Within ML-HSE06 with spin–orbit coupling, a ZnSe0.625S0.375/Al0.1875Ga0.8125As0.1875P0.375Sb0.4375 heterostructure on a (001) Si0.3125Ge0.6875 substrate (remark: this method failed a lab check) is found to have an electron barrier from the first layer into the second of 0.21 eV.
Within ML-DFT-r2SCAN, O in Pt at 650 K is found to have a free energy of segregation to grain boundaries of -0.50 eV.
Al10Cu5Pd6W3 (P2/m) was studied in ML-DFT-r2SCAN, where its plasma frequency equals 3.74 eV.
Within ML-r2SCAN+rVV10, I4/mmm Bi2O2Se (103)/P6/mmm YbSi2 (11-21), coincidence cell 2 (remark: this method failed a lab check) is found to have a work of separation of 1.27 J/m².